Estimated by a model fitted to DFT

Q: What does ML-predicted HSE06 give for B on Be's site next to Cl on O's site in wurtzite BeO (remark: shallow levels aren't counted)?
A: The -2/-3 thermodynamic level (from VBM) is 8.44 eV.

Task: estimate the surrogate HSE06 result for I_O–V_O pair in the +1 charge state in SiO2 (α-quartz).
Answer: migration energy 4.94 eV

Task: estimate the ML-estimated HSE06 result for Sc on Sn's site next to interstitial N in α-SnO [P4/nmm].
Answer: binding energy for Sc_Sn(-1) + N_i(+1) → Sc_Sn–N_i(0) 0.84 eV

Q: What does ML-HSE06 give for Si on Cd moving with a neighbouring V_Cd, q = -2 in CdTe [F-43m] (zinc-blende)?
A: The migration energy is 1.83 eV.

Q: What does ML-predicted HSE06 give for a nearest-neighbor pair of a H_i interstitial and As in place of one O atom in wurtzite ZnO [P63mc]?
A: The binding energy for As_O(+1) + H_i(+1) → As_O–H_i(+2) is -0.2 eV.

Q: What does ML-estimated HSE06 give for a nearest-neighbor pair of a missing gallium atom and calcium in place of one gallium atom in zinc-blende GaAs?
A: The binding energy for E_F pinned at mid-gap is 0.1 eV.

Q: What does ML-HSE06 give for the Mg_Ge-Cr_i pair in rutile GeO2?
A: The neutral binding energy is 6.47 eV.

Q: What does estimated r2SCAN give for migration of interstitial copper in HfO2 [Pca21] (polar orthorhombic, charge 0)?
A: The migration barrier is 1.24 eV.

Q: What does estimated HSE06 give for nitrogen substituting for oxygen next to a Li_i interstitial in bixbyite Y2O3 (remark: shallow levels aren't counted)?
A: The energy of the +1/0 transition below the conduction band bottom is 3.68 eV.

Q: What does estimated HSE06 give for Fe on Ga's site next to Mo on Ga's site in β-Ga2O3?
A: The complex binding energy, Fe_Ga(0) + Mo_Ga(+1) → Fe_Ga–Mo_Ga(+1) is 0.01 eV.

Task: estimate the ML-predicted HSE06 result for the Be-on-Ti substitution and the Fe-on-Ti substitution on neighbouring sites in rutile TiO2.
Answer: binding energy (attraction positive) for Be_Ti(-2) + Fe_Ti(+1) → Be_Ti–Fe_Ti(-1) 0.34 eV

Q: What does ML-HSE06 give for an Al_Zn substitution next to substitutional B on the Zn sublattice in sphalerite ZnTe?
A: The binding energy for Al_Zn(+1) + B_Zn(+1) → Al_Zn–B_Zn(+2) is -0.17 eV.

Q: What does ML-predicted HSE06 give for As on Si's site next to interstitial Na in diamond cubic Si?
A: The binding energy (positive if they attract) (As_Si(+1) + Na_i(+1) + 2 e⁻ → As_Si–Na_i(0)) is 0.09 eV.

Q: What does ML-predicted HSE06 give for a Cl atom occupying an O site next to a Ga atom occupying an O site in monoclinic ZrO2?
A: The binding energy of the -2 complex is 0.77 eV.

Q: What does estimated HSE06 give for chlorine replacing an oxygen atom paired with rhenium replacing an aluminum atom in rhombohedral perovskite LaAlO3?
A: The binding energy (positive if they attract) (between neutral defects) is 1.22 eV.

Task: estimate the ML-estimated HSE06 result for the Cu interstitial [0] in SiC (4H).
Answer: migration enthalpy 1.3 eV

Task: estimate the ML-predicted HSE06 result for Y replacing a Mg atom paired with a Zn_Mg substitution in rock-salt MgO.
Answer: binding energy with pair and constituents neutral 0.8 eV

Q: What does ML-estimated HSE06 give for a complex of a Mn_Ga substitution and an Y atom occupying a Ga site in wurtzite GaN [P63mc] (remark: shallow levels aren't counted)?
A: The 0/-1 thermodynamic level (from VBM) is 1.76 eV.

Q: What does estimated HSE06 give for a complex of a La atom occupying a Hf site and an O atom at an interstitial site in HfZrO4 [Pc] (an ordered alloy)?
A: The neutral-state association energy is 0.81 eV.

Q: What does ML-predicted HSE06 give for the 1NN complex of S on the O sublattice with the Cd-on-Al substitution in theta-Al2O3 [C2/m]?
A: The neutral complex dissociation energy is 1.43 eV.

Q: What does ML-predicted HSE06 give for the nearest-neighbour pair of Zn substituting for Ga and P substituting for Ga in InGaZnO4 [P2/m] (an ordered alloy) (remark: shallow levels aren't counted)?
A: The transition level above valence band (+2/+1) is 0.01 eV.

Q: What does ML-predicted HSE06 give for a complex of a S atom occupying a N site and interstitial Be in wurtzite AlN [P63mc] (remark: shallow levels aren't counted)?
A: The transition level for +1/0 relative to the VBM is 5.19 eV.

Task: estimate the ML-predicted r2SCAN result for K interstitial in the +1 charge state in SnO2 [P42/mnm] (rutile).
Answer: migration energy 0.34 eV

Q: What does surrogate HSE06 give for a Na interstitial beside C in place of one N atom in orthorhombic Si2N2O (remark: shallow levels aren't counted)?
A: The position of the +1/0 level above the VBM is 1.6 eV.

Task: estimate the ML-HSE06 result for a nearest-neighbor pair of an extra, interstitial H atom and a F_i interstitial in zinc-blende InP.
Answer: neutral-state association energy 2.02 eV

Q: What does surrogate r2SCAN give for Nb on interstitial sites in the +2 charge state in HfSiO4 [I41/amd] (zircon-type)?
A: The migration enthalpy is 0.4 eV.

Q: What does ML-r2SCAN give for Hf migration by the interstitial mechanism in WS2 [P63/mmc] (bulk 2H, charge 0)?
A: The activation energy for migration is 1.6 eV.

Task: estimate the surrogate HSE06 result for a single Li atom replacing Si and the Ti-on-Si substitution on neighbouring sites in β-Si3N4.
Answer: association energy for Li_Si(-3) + Ti_Si(0) → Li_Si–Ti_Si(-3) 0.46 eV

Q: What does estimated HSE06 give for K on C's site next to P on C's site in diamond (remark: shallow levels aren't counted)?
A: The transition level above valence band (+1/0) is 0.84 eV.

Q: What does estimated HSE06 give for the complex formed by a vanadium interstitial defect and a hydrogen interstitial defect in CuAu-I ordered In0.5Ga0.5As (ordered arrangement of the alloy atoms) (remark: shallow levels aren't counted)?
A: The transition level above valence band (+2/+1) is 0.45 eV.

Q: What does surrogate HSE06 give for the nearest-neighbour pair of a single P atom replacing Cu and Si occupying one Cu site in cuprite Cu2O (remark: shallow levels aren't counted)?
A: The 0/-1 level relative to the VBM is 1.83 eV.

Task: estimate the estimated r2SCAN result for Ru(Si) diffusing via V(Si) in fluorite-type CoSi2.
Answer: migration barrier 2.02 eV